Surrogate-model predictions

SiC, vacancy-assisted Y on Si sites (with V_Si) [0], 3C by ML-HSE06 -> activation energy for migration 5.65 eV